tetragonal YbOBr in P4/nmm, tetragonal, V_O; ML-DD-RSH-CAM (remark: further charges may be stable); (0/+1) donor level above the valence band: 3.57 eV